Q: What does ML-r²SCAN give for LaMgAl9 (P63/mmc)?
A: The incompressibility is 72 GPa.

Task: estimate the ML-r²SCAN result for Sc7Zn17AgPt14 intermetallic (P3m1).
Answer: incompressibility 140 GPa